A fitted model's guesses for known or invented materials:

crystal; space group; method; hole effective mass [m_0]
V3SBr7; #156; ML-r²SCAN+U+rVV10; 6.6
AgBeGaS3; #8; ML-r²SCAN; 0.92